| Compound | Symmetry | Case | Method | Remark | Result |
|---|---|---|---|---|---|
| amorphous Ta0.75Nb0.13Hf0.12O2.44 | - | - | ML-r2SCAN+rVV10 | a learned potential made the glass | mass density ρm 7.2 g cm⁻³ |
| Lu8MgGa2 | C2/m | - | ML-DFT-r2SCAN | - | plasma frequency ωp 1.9 eV |
| CaClF | P4/nmm | (113) slab, from the bulk band edges | ML-DFT-HSE06 | - | valence band maximum below the vacuum level 8.1 eV |
| Ti4Pd3In | R-3m | neutral Pd vacancy (V_Pd), under palladium-rich conditions | ML-DFT-r2SCAN | - | formation energy 2.1 eV |
| 1L-arsenene on an IrO2(110) electrode | - | - | ML-r2SCAN+rVV10 | - | unrelaxed separation energy per unit area 2.1 J/m^2 |
| SbAsF10 | Pnma | (101) surface, from the bulk band edges | ML-DFT-HSE06 | - | valence band maximum below the vacuum level 11.8 eV |
| Ba2In2O5 | Ima2 | O vacancy migration, ion charge: 3, path: the easiest | ML-r2SCAN+U on a learned potential's paths | - | diffusion energy barrier 0.8 eV |
| KBaAuTe | P4/nmm | - | ML-r2SCAN, quasi-harmonic to first order | - | αV/3 at 300 K (r2SCAN) 25 ×10⁻⁶ K⁻¹ |